Surrogate-model predictions for known or invented materials (not simulated directly)

We ran ML-HSE06 hybrid DFT on Se-site N in tetragonal ordered AgGa₀.₅Al₀.₅Se₂ (I-4) (remark: further charges may be stable) and found that its acceptor ionization energy (0/1−) is 0.21 eV.
When trigonal Cs₂Sr₆H₈Se₁₀O (P3m1) is calculated with ML-r²SCAN+rVV10, the E_form is -1.43 eV per atom.